Approximate values from a learned model for known or invented materials (not simulated directly).

ML-r²SCAN gives (ZrO2)0.824(Nb2O5)0.176 glass (remark: a learned potential made the glass) a DC dielectric constant of 24.0.
ML-r2SCAN+U and HSE06 predicts that NaCeF4 (I41/amd) has an ε∞ of 2.22.
ML-r2SCAN+rVV10 gives ordered Cu3Ta0.5Nb0.5Te4 (P-4m2) an enthalpy of formation of -0.33 eV/atom.
ML-r²SCAN gives Ti8CO4 (P-4m2) a K0 of 196 GPa.
ML-RPBE predicts that the (001) face of TiAlIrPt5Rh12 (I4/mmm) has a RPBE adsorption energy of CO of -1.41 eV.
ML-r2SCAN+rVV10 gives RbCe2(PO4)3 (R-3c) a shear modulus of 32.1 GPa.
ML-HSE gives O at the As position (OAs) in ordered Mg0.5Hg0.5SnAs2 (I-4) (remark: further charges may be stable) a (0/-1) thermodynamic transition level above the valence band edge of 0.41 eV.
ML-r²SCAN gives the (120) face of Ag2SnPbS4 (Pmn21) (from the bulk band edges) an ionization energy of 5.52 eV.